| compound | space group | method | widest phonon gap [cm-1] |
|---|---|---|---|
| Zn2VO(AsO4)2 | I4cm | ML-r2SCAN+U | 199 |
| TlCr₃Te₅ | C2/m, no. 12 | ML-r2SCAN | 22 |
| barium hexagallate (BaGa₁₂O₁₉) | - | ML-r2SCAN | 16 |
| Ba₂Zr₆Cu₄SeO₁₆ | P2₁/c, no. 14 | ML-r2SCAN | 14 |
| SrGa₂Sb₂ | R-3m, no. 166 | ML-r2SCAN | 9 |
| Eu6In6Ga2Se6O15 | Pmc21 | ML-r2SCAN | 32 |
| Mg₄HfN₄ | P-1, no. 2 | ML-r2SCAN | 13 |
| Rb2Mg2P3O9N | P213 | ML-r2SCAN | 209 |
| Zr₅Al₂C₃ | R-3m, no. 166 | ML-r2SCAN | 159 |
| Ba₂Cu₂SiS₆ | P4₂/mnm, no. 136 | ML-r2SCAN+rVV10 | 103 |
| K₃Li₂Gd₅Si₃Sn₂S₂₀ | P2₁2₁2₁, no. 19 | ML-r2SCAN+rVV10 | 86 |
| MgSr₄O₅ | I4/m, no. 87 | ML-r2SCAN | 5 |
| CuFeO(VO₄) | Pnma, no. 62 | ML-r2SCAN+U | 114 |
| Mn₄FeCo₃ | C2/m, no. 12 | ML-r2SCAN | 0 |
| Ba6Nb10Ni9Se24S16 | P21 | ML-r2SCAN | 38 |
| Mn2PdS5O3 | P-1 | ML-r2SCAN+U+rVV10 | 205 |
| carbon oxysulfide | P2₁/c, no. 14 | ML-r2SCAN+rVV10 | 702 |
| Bi₂Si₃O₉ | P6₃/m, no. 176 | ML-r2SCAN | 154 |
| Na₂Mg₂B₁₀O₁₇(OH)₂ | C2, no. 5 | ML-r2SCAN | 1949 |
| Y₂VGaO₆ | P1, no. 1 | ML-r2SCAN+U | 13 |
| VFeSb | P6₃/mmc, no. 194 | ML-r2SCAN | 4 |
| CaMnCr₂O₆ | R3, no. 146 | ML-r2SCAN+U | 21 |
| NaSr₄SbO₇ | P6₃mc, no. 186 | ML-r2SCAN | 40 |
| SnReCl₆ | P-3, no. 147 | ML-r2SCAN+rVV10 | 43 |